Ac2N2Se in C2/c by ML-DFT (r2SCAN) => hole-polaron mass m_pol 1.48 m0
NaTmTe2 in R-3m by ML-r2SCAN+rVV10 and r2SCAN => hole-polaron mass m_pol 0.66 m0
K2HfGa2TeSe5 in Cmcm by ML-r2SCAN+rVV10 and r2SCAN => hole-polaron mass m_pol 0.99 m0
orthorhombic Be2HgS3 in Fdd2 by ML-DFT (r2SCAN) => hole-polaron mass m_pol 1.08 m0
trigonal Li5UPa4As3N7 in P3 by ML-DFT (r2SCAN) => hole-polaron mass m_pol 2.02 m0
tetragonal La4Y3Mo7N21 in I-42m by ML-DFT (r2SCAN) => hole-polaron mass m_pol 2.79 m0
tetragonal Ga4SnAs2Se in I-42m by ML-r2SCAN+rVV10 and r2SCAN => hole-polaron mass m_pol 0.293 m0
triclinic TlInS3 in P1 by ML-r2SCAN+rVV10 and r2SCAN => hole-polaron mass m_pol 2.09 m0